Surrogate-model predictions

Crystal, Symmetry, System, Functional, Migration barrier [eV]
SiC, F-43m, "Ta migration by the interstitial mechanism, 3C, charge 0", ML-r2SCAN, 1.53
elemental silicon (Si), -, "diffusion of Si-site F via Si vacancies, charge state +1", surrogate r2SCAN, 2.8
zinc monoselenide (ZnSe), -, "Ge interstitial migration, charge state +2", ML-estimated HSE06, 0.81